ML-r2SCAN+rVV10 gives Cs₉Ga₂SiSb₃Se₁₇ [I-42m] a predicted bandgap of 1.9 eV. ML-DFT (PBEsol) gives Sr₂Zr₂Ni₂Sb [P-6m2] a predicted bandgap of 0.0 eV. ML-r2SCAN+rVV10 gives Ca4TePI [R-3m] a predicted bandgap of 0.0 eV. ML-r2SCAN meta-GGA predicts that Li₄HgAs₂ [R-3m] has a predicted bandgap of 0.9 eV.